Neural-network predictions for possibly hypothetical materials.

Formula & Symmetry & Case & Method & Remark & Result \\
\hline
tetragonal Sn$_{15}$Ni$_3$Mg$_8$Hf$_5$ & P4/mmm & - & ML-DFT (r2SCAN) & - & Drude plasma frequency calculated with r2SCAN 3.84 eV \\
Pm-3m ScF3(110) on Pmc21 AlInN2(010) [wurtzite (10-10)] & - & - & ML-r²SCAN+rVV10 & this method failed a lab check & work of separation 1.33 J m⁻² \\
monoclinic ScLa$_7$Ba$_{12}$Sb$_{16}$ & P2$_1$/c & - & ML-DFT (r2SCAN) & - & effective mass of a hole (m*$_h$) 0.60 m_e \\
Ca2Zr3O8 & C2/m & Ta on Zr's site & ML-r²SCAN with HSE06 band edges & further charges may be stable & (0/−) level relative to the valence band maximum 5.15 eV \\
orthorhombic FeCo$_3$Ge$_2$ & Ibam & (010) facet & ML-RPBE & - & DFT-RPBE adsorption energy E$_{ads}$ of H -0.01 eV \\
non-crystalline Te$_{72}$Ge$_{17}$Se$_{11}$ & - & - & ML-r²SCAN+rVV10 & a learned potential made the glass & formation energy E$_f$ 0.05 eV per atom \\
monoclinic GeRuTe & P2$_1$/c & 300 K & ML-DFT (r2SCAN) & - & κ$_L$ (isotopically pure) 16.0 W/m-K \\
amorphous Cu51Zr25Mg24 oxynitride with 23% N & - & - & ML-r²SCAN+rVV10 & a learned potential made the glass & tensile modulus 104 GPa \\
a-Ti$_2$N$_2$O$_7$/Si & - & - & ML-r²SCAN with hybrid band edges & a learned potential made the glass; this method failed a lab check & ΔE$_c$ (Ti$_2$N$_2$O$_7$ relative to Si) 0.33 eV \\
tetragonal VSiTe & P4/nmm & - & ML-r²SCAN+rVV10 & - & predicted energy gap 0.00 eV \\
tetragonal GaMg$_2$AgS$_4$ & I-42m & vanadium dopant on a Mg site & ML-DD-RSH-CAM & further charges may be stable & (+/0) level relative to the valence band maximum 1.88 eV \\
non-crystalline B$_2$O$_3$-TeO$_2$ (molar ratio 51.5:48.5) & - & - & ML-r²SCAN+rVV10 & a learned potential made the glass & mass per unit volume 3.60 g/cm3 \\
orthorhombic La$_2$Ba$_2$Se$_5$ & Cmcm & - & ML-hybrid DFT (HSE06) & - & high-frequency relative permittivity 5.70 \\
monoclinic tantalum oxynitride (TaON) & P2$_1$/c & 300 K & ML-DFT (r2SCAN) & - & κ$_L$ (isotopically pure) 24.1 W/m-K \\
Hf2CS2 & P-3m1 & - & ML-r²SCAN+rVV10 & - & mean linear CTE at 300 K 9.3 10⁻⁶/K \\
crystalline Si$_3$Rh on an a-ZrO$_2$ substrate, interfacial oxygen 4.5 nm⁻² & - & - & ML-DFT (r2SCAN) & a learned potential made the glass & unrelaxed work of separation 3.17 J m⁻² \\
non-crystalline S$_{75}$Si$_{13}$As$_{12}$ & - & - & ML-hybrid DFT (HSE06) & a learned potential made the glass & predicted electronic gap not counting tail states 3.20 eV \\
tetragonal Li$_3$Ge$_7$Te$_{10}$ & P4/mmm & (110) facet & ML-DFT (r2SCAN) & - & work function Φ 4.83 eV \\
Ti3Mn2Ge3 & P63/mcm & - & ML-DFT (r2SCAN) & - & K$_0$ 122 GPa \\
cubic NaCs$_2$Ge$_3$As & P2$_1$3 & - & ML-DFT (r2SCAN) & - & predicted energy gap 1.85 eV \\
Sc & I4/mmm & dilute Se solute & ML-DFT (r2SCAN) & - & heat of solution with respect to the pure elemental solute -2.35 eV \\
non-crystalline Mg$_{0.53}$Si$_{0.47}$O$_{1.18}$N$_{0.19}$ & - & - & an ML model of a learned potential & - & density (d) 2.74 g/cm3 \\
monoclinic TcCd$_3$Cs$_9$Br$_{13}$Cl$_6$ & C2/m & - & ML-r²SCAN+rVV10 & without LO-TO splitting & ω$_{max}$(Γ) 264 cm⁻¹ \\
amorphous Zr89Nb11 at 2.293 g/cm³ & - & - & ML-r²SCAN+rVV10 & a learned potential made the glass & tensile modulus 70 GPa \\
tetragonal Sn$_4$ZnMg$_3$As$_8$ & P-4 & (101) facet & ML-r²SCAN+rVV10 & - & E$_{surf}$ 0.83 J m⁻² \\
monoclinic Ni$_5$CrP$_6$O$_{24}$ & C2 & - & ML-r²SCAN+U & - & K$_0$ 126 GPa \\
bilayer CrI$_3$ (space group 12) & - & - & ML-r²SCAN+rVV10 & this method failed a lab check & work of separation 0.212 J m⁻² \\
β-Al$_{1.5}$In$_{0.25}$Ga$_{0.25}$O$_3$/β-Al$_{1.25}$Ga$_{0.75}$O$_3$ heterojunction (substrate: β-AlGaO$_3$(010)) & - & - & an ML model of a dielectric-dependent hybrid+SOC & this method failed a lab check & valence band lineup (β-Al$_{1.5}$In$_{0.25}$Ga$_{0.25}$O$_3$ measured from β-Al$_{1.25}$Ga$_{0.75}$O$_3$) -0.13 eV \\
P-1 Ca$_2$V$_2$O$_7$(101) deposited on P4$_2$/nmc Nb$_4$O$_5$(100), coincidence cell 2 & - & - & ML-r²SCAN+rVV10 & this method failed a lab check & work of separation 2.13 J m⁻² \\
Na5MoSbSe8 & Fdd2 & - & ML-hybrid DFT (HSE06) & - & predicted energy gap 1.83 eV \\
Sc9V2Fe4SnO26 & P2 & - & ML-r²SCAN+U & - & enthalpy of formation -3.01 eV per atom \\
cubic Pd$_8$Ag$_2$Zn$_3$Hf$_3$Ba$_4$ & P-43m & - & ML-DFT (r2SCAN) & - & plasma frequency ω$_p$ 2.76 eV \\